Surrogate-model predictions

When a MgAgAs-type HoAuSn(110)/cubic perovskite KMgH3(110) stack is calculated with surrogate r²SCAN+rVV10, the ideal work of separation is 1.4 J/m^2.

We ran surrogate r²SCAN+rVV10 on an orthorhombic ZrPtGe(001)/rhombohedral NaErS2(10-14) stack (remark: this method failed a lab check: work of separation) and found that its ideal work of separation is 1.1 J/m^2.

When a tetragonal NbAs(001)/monoclinic Pd7Se2(001) stack is calculated with surrogate r²SCAN+rVV10, the ideal work of separation is 3.8 J/m^2.

We ran surrogate r²SCAN+rVV10 on a cubic CoAl(110)/cubic KZnF3(100) stack (remark: this method failed a lab check: work of separation) and found that its ideal work of separation is 1.2 J/m^2.